Compound, Symmetry, Case, Theory, Result
CaB6, P6/mmm, -, ML-DFT-r2SCAN, resistivity at 300 K 16.7 μΩ cm
Na3US4, Cmmm, "sodium vacancy diffusion, ion charge: 2, path: the easiest", ML-r²SCAN+rVV10 on a learned potential's paths, migration barrier 0.57 eV
Bi2S3, R-3m, "Bi_{i} migration, ion charge: 3, path: the easiest", ML-r²SCAN+rVV10 on a learned potential's paths, migration barrier 1.12 eV
HfAlFe5CuNi2, I-4m2, -, ML-DFT-r2SCAN, plasma frequency 3.91 eV